Output of a DFT surrogate for known or invented materials (not calculations):

We ran ML-DFT-HSE06 on KB3S5 (P-31c) and found that its ε_inf is 3.92. We ran ML-DFT-r2SCAN on Cr4(BH4)(PH2)3 (P21/c) and found that its ε_inf is 10.0. We ran ML-HSE06, on the structure from r2SCAN+rVV10 on Bi₂TiO₅ (Cmc2₁, #36) and found that its ion-clamped dielectric constant from the HSE06 hybrid functional is 4.80. When Sr₂RaSi₄B₂O₁₄ (I-42m, #121) is calculated with ML-DFT-r2SCAN, the ε_inf is 2.68. When TiSn₉O₂₀ (Cmmm, #65) is calculated with ML-DFT-HSE06, the ε_inf is 4.05. When Tm₄GaS₇ (P-62m, #189) is calculated with ML-DFT-r2SCAN, the ε∞ (r2SCAN) is 7.34. When MgBe₃Zn₅Se₉ (I-42m, #121) is calculated with ML-DFT-r2SCAN, the ε∞ (r2SCAN) is 5.84. When ScTiV₂O₆ (Pm, #6) is calculated with ML-r2SCAN+U and HSE06, the ε_inf is 6.57. When Zr(SiN₂)₂ (P2₁/c, #14) is calculated with ML-DFT-r2SCAN, the ε∞ (r2SCAN) is 5.86. We ran ML-PBEsol+U on Sr₂NiRhO₆ (P2₁/c, #14) and found that its ε_inf is 13.8. When C₁₄H₁₄CoNi₂O₈ (P-1, #2) is calculated with ML-DFT-HSE06, the ε_inf is 2.93. When double perovskite Sr₂CaTeO₆ is calculated with ML-DFT-HSE06, the ε_inf is 3.30. We ran ML-r2SCAN and r2SCAN+rVV10 on Mo2Pt3W4O24 (P21/m) and found that its ε_inf is 5.83. We ran ML-DFT-r2SCAN on Cd₃Be₇Cl₁₆ (P-1, #2) and found that its ε∞ (r2SCAN) is 2.93. We ran ML-DFT-r2SCAN on Sr₆MgZr(BO₃)₆ (R-3, #148) and found that its ε_inf is 3.07. We ran ML-DFT-HSE06 on NaTbSi3B2O11 (Pnma) and found that its ε_inf is 2.62. When BaCo2Si2O7 (C2/c) is calculated with ML-HSE06, on the structure from r2SCAN, the ion-clamped dielectric constant from the HSE06 hybrid functional is 2.97. We ran ML-DFT-HSE06 on Ac4H7C4N7O10 (P-1) and found that its ε_inf is 3.13. We ran ML-r2SCAN+U and HSE06 on Na₄MnW₇S₇O₂₅ (P1, #1) and found that its ε_inf is 3.80. When Bi₂NiO₄ (Pbam, #55) is calculated with ML-DFT-HSE06, the ε_inf is 5.41. When Sr(PF₆)Cl (R3m, #160) is calculated with ML-DFT-r2SCAN, the ε∞ (r2SCAN) is 2.09. We ran ML-DFT-HSE06 on HgCd2Se3 (Imm2) and found that its ε_inf is 7.27. When Na₄MgFe₃(VO₄)₄ (P-1, #2) is calculated with ML-HSE06, on the structure from r2SCAN+U, the ε_inf is 3.72. We ran ML-DFT-r2SCAN on Tl6MgI2Br6 (Fm-3m) and found that its ε∞ (r2SCAN) is 4.38. When PdO (Imm2, #44) is calculated with ML-DFT-r2SCAN, the ε∞ (r2SCAN) is 13.8. When La₂Mo₃O₁₂ (Pbcn, #60) is calculated with ML-DFT-r2SCAN, the ε∞ (r2SCAN) is 2.91. We ran ML-DFT-HSE06 on Sr2LaMoO6 (C2/m) and found that its ε_inf is 4.35. We ran ML-DFT-HSE06 on Mg6MnVO8 (Fm-3m) and found that its ε_inf is 3.41. When K6LuTeIO11 (P1) is calculated with ML-DFT-HSE06, the ε_inf is 2.84. We ran ML-DFT-r2SCAN on RaSb₂Nd₄O₁₂ (C2/c, #15) and found that its ε_inf is 4.01. When K₂LiVCO₆ (Ibca, #73) is calculated with ML-DFT-HSE06, the ε_inf is 2.55. We ran ML-DFT-r2SCAN on Sr₂Al₄GeAs₂Se₃S₇ (Pmma, #51) and found that its ε∞ (r2SCAN) is 5.88.